Surrogate-model predictions

[ML-HSE06 hybrid DFT] alpha-Al2O3 in R-3c, Ca on Al's site next to Li on Al's site: binding energy Eb (neutral pair from neutral constituents, energy released on pairing) = 1.48 eV